Q: What does ML-HSE06 hybrid DFT give for the B3 ZnO (110) surface (from the bulk band edges)?
A: The ionization potential is 6.9 eV.

Q: What does ML-r2SCAN meta-GGA give for the (001) surface of Cs4FeGa3S8 (P1) (from the bulk band edges)?
A: The ionization potential is 4.5 eV.

Q: What does ML-HSE06 hybrid DFT give for the Ba3Zn2Bi3P2Se15 (101) surface (Cm) (from the bulk band edges)?
A: The ionization potential is 5.6 eV.

Task: estimate the ML-HSE06 hybrid DFT result for the (11-2) surface of SrFeV2O7 (P21/c) (from the bulk band edges).
Answer: ionization potential 6.2 eV